Estimated by a model fitted to DFT

Compound, Theory, Remark, Work of separation [J/m²]
I4/mmm HfH2 (101)/C2/m Hf2Te (100) stack, ML-r²SCAN+rVV10, -, 1.7
CuZn(110) on LaScO3(100) (orthorhombic perovskite structure), ML-r²SCAN+rVV10, this method failed a lab check: a work of adhesion's change between two substrates, 1.1
Im-3m Ta (110)/Fm-3m Cs2SnCl6 (111) stack, ML-r²SCAN+rVV10, this method failed a lab check: work of separation, 1.9
Fm-3m ZrB12 (100)/P42/n Nb3Si (100) stack, ML-r²SCAN+rVV10, -, 4.2
P6/mmm NbAu2(10-11) on P42/mnm SnO2(100), ML-r²SCAN+rVV10, this method failed a lab check: work of separation, 2.3
I4/mmm TiAl3 (001)/P4/mmm NbIr (101) stack, ML-r²SCAN+rVV10, -, 4.1
P63/mmc Hf (10-10)/Fm-3m CoSi2 (111) stack, ML-r²SCAN+rVV10, -, 4
Fm-3m DyH2 (111)/Im-3m Li (110) stack, ML-r²SCAN+rVV10, -, 1
F-43m TaRuSb(110) on R-3m Ba2NF(10-14), ML-r²SCAN+rVV10, -, 1.5
P63/mmc BN (0001)/Pbam Ca2SnO4 (010) stack, ML-r²SCAN+rVV10, -, 0.7
Imma BaAg2 (011)/P6/mmm CoSn (0001) stack, ML-r²SCAN+rVV10, -, 1.8
LaScO3 (100) (orthorhombic perovskite structure)–Ca (111) interface, ML-r²SCAN+rVV10, this method failed a lab check: a work of adhesion's change between two substrates, 1.3
Im-3m Li (110)/Pnma P2O5 (100) stack, ML-r²SCAN+rVV10, this method failed a lab check: work of separation, 1
P-6m2 WN (0001)/Pm-3m TbHg (111) stack, ML-r²SCAN+rVV10, -, 4
Pnma AlO2H (100)/I4/mcm KInTe2 (110) stack, ML-r²SCAN+rVV10, -, 0.4
I4/mmm ZrAl3 (001)/C2/m Ni3Sn4 (100) stack, ML-r²SCAN+rVV10, -, 3.2
R-3c Ni3C (10-14)/Fm-3m CaTe (100) stack, ML-r²SCAN+rVV10, this method failed a lab check: work of separation, 1.6
TiAl-terminated Ti3AlC (111) (antiperovskite structure)–Os (0001) interface, ML-r²SCAN+rVV10, "this method has passed no lab check, and failed one on pairs that react", 5.8
Aea2 Si2CN4 (100)/Pm-3m CsBr (110) stack, ML-r²SCAN+rVV10, -, 0.5
Fd-3m LuIr2 (110)/Fm-3m TaC (100) stack, ML-r²SCAN+rVV10, -, 3.3
Pm-3m TbZn (100)/I4/mmm La2O2Te (101) stack, ML-r²SCAN+rVV10, this method failed a lab check: work of separation, 1.3
Cmcm ZrSi2 (001)/P6/mmm YSi2 (11-20) stack, ML-r²SCAN+rVV10, -, 1.7
Pm-3m LaSn3 (100)/R-3m Tl2O (0001) stack, ML-r²SCAN+rVV10, this method failed a lab check: work of separation, 0.8
Pnnm NiSb2 (110)/Pm-3m SrTiO3 (100) stack, ML-r²SCAN+rVV10, this method failed a lab check: work of separation, 1
I4/mmm WSi2(110) on Pm-3m LaMg(100), ML-r²SCAN+rVV10, -, 2.8
F-43m GaAs (100)/P-43m Cu3VSe4 (100) stack, ML-r²SCAN+rVV10, -, 0.9
Pm-3m LaB6 (111)/I4/mcm Ta2Ni (211) stack, ML-r²SCAN+rVV10, -, 3.6
P63/mcm Y5Ge3 (10-10)/P63/mmc TaS2 (0001) stack, ML-r²SCAN+rVV10, -, 2.7
PdCoO2 (01−12) (delafossite structure)–Cu (111) interface, ML-r²SCAN+rVV10, "this method has passed no lab check, and failed one on pairs that react", 2.1
BaO-terminated BaTiO3 (001) (cubic perovskite structure)–Al (001) interface, ML-r²SCAN+rVV10, this method failed a lab check: a work of adhesion's change between two substrates, 0.6
P63/mmc Ti3SiC2(0001) on Immm LiC(112), ML-r²SCAN+rVV10, this method failed a lab check: work of separation, 2.7
I41/amd GdVO4 (110)/R-3 Ba2BiSbO6 (10-11) stack, ML-r²SCAN+rVV10, -, 0.9